Neural-network predictions for possibly hypothetical materials.

1. Si (111)/Ca3Au interface: ML-r2SCAN γ_int -0.08 J m⁻²
2. AlAs (110)/ZrAg interface: ML-r2SCAN γ_int 0.06 J m⁻²
3. TiIr3 on ZnS(001): ML-r2SCAN γ_int 0.98 J m⁻²
4. ZnS (110)/Hf3Si2 interface: ML-r2SCAN γ_int 0.35 J m⁻²
5. ZnO (10-10)/Y3Si5 interface: ML-r2SCAN γ_int -2.96 J m⁻²
6. Hf on diamond(111): ML-r2SCAN γ_int 1.74 J m⁻²
7. ScSe on c-BN(110): ML-r2SCAN γ_int 2.59 J m⁻²
8. Hf2Pd on GaSb(110): ML-r2SCAN γ_int 0.39 J m⁻²
9. InP (110)/YIr interface: ML-r2SCAN γ_int -0.49 J m⁻²
10. InGaAs2 (110)/Er3Si5 interface: ML-r2SCAN γ_int -0.05 J m⁻²
11. F-terminated diamond (111)/TiCu2Al interface: ML-r2SCAN γ_int -4.08 J m⁻²
12. Cd2SeTe (001)/In interface: ML-r2SCAN γ_int 0.02 J m⁻²